ordered Ga0.5Al0.5P (P3m1), (10-10) slab
functional: ML-r2SCAN
surface energy: 0.9 J/m²

PdY2Br8 (C2/m)
functional: ML-r2SCAN+rVV10
electron effective mass: 3 electron masses

Zr2Sc3Ti4Al3B12 (P-3m1), (11-22) surface
functional: ML-r2SCAN
work function: 3.8 eV

melt-quenched amorphous Ta-Si-Y-Sc-O-N (cation ratio Ta:Si:Y:Sc = 50:25:18:7, N/(N+O) = 0.4)
functional: an ML model of a learned potential
density: 6.1 g/cm³

Rh2NbAl (Fm-3m), (100) surface
functional: ML-r2SCAN+rVV10
work function: 4.4 eV

Sr3O5Li4 (P-3m1)
functional: ML-r2SCAN+U+rVV10
formation energy: -2.5 eV per atom

F-43m SiC(110) on P42/mnm NiF2(110), fit 2
functional: ML-r2SCAN+rVV10
remark: this method failed a lab check
work of separation: 1.9 J/m²

Ca6MgO2 (Immm)
functional: ML-r2SCAN
plasma frequency: 2.5 eV

TiSc2Li3S6 (C2/m)
functional: ML-r2SCAN
bulk modulus: 59 GPa

Al2Cu3Y (P6/mmm)
functional: ML-r2SCAN
shear modulus: 65 GPa

dihafnium silicide (101) (I4/mcm) contact to potassium antimonide (10-11) (P6_3/mmc)
functional: ML-r2SCAN+rVV10 with HSE06 band edges
remark: this method failed a lab check
electron barrier: -0.4 eV

melt-quenched amorphous YSiTaAlOx (Y:Si:Ta:Al = 51:22:16:11)
functional: ML-r2SCAN
remark: a learned potential made the glass
formation energy: -3.4 eV/atom